Surrogate-model predictions

cubic TiNiSn (110)/tetragonal SrWO₄ (001) by ML-estimated r2SCAN+rVV10 => work of separation (WoS) 0.9 J m-2
orthorhombic CrB₄ (100)/trigonal CaMg₂Sb₂ (0001) by ML-estimated r2SCAN+rVV10 (remark: this method failed a lab check: work of separation) => work of separation (WoS) 2.5 J m-2
tetragonal WSi₂ (001)/cubic ScS (100) by ML-estimated r2SCAN+rVV10 => work of separation (WoS) 1.9 J m-2
Cu (001) coating on ReO₃ (110) by ML-estimated r2SCAN+rVV10 (remark: this method has passed no lab check, and failed one on pairs that react) => interfacial cleavage energy 1.1 J m-2